Predictions of a model fitted to DFT for materials that may not exist (not first-principles results).

Compound & Symmetry & Case & Functional & Frequency below which heat is carried (50%) [cm-1] \\
\hline
InGaZn₃O₆ & P3̄m1, #164 & temperature: 300 K & ML-r2SCAN & 67.9 \\
GaBMo3O12 & Pna21 & at 300 K & ML-r2SCAN & 48.1 \\